ML estimates for real and hypothetical materials (not first-principles results)

[ML-r²SCAN] HfZrGeO (#160): elastic constant (C12) = 115 GPa
[ML-r²SCAN+rVV10] Fr2TaI5F (#107): hole mass (in the ab plane) = 8.3 m_e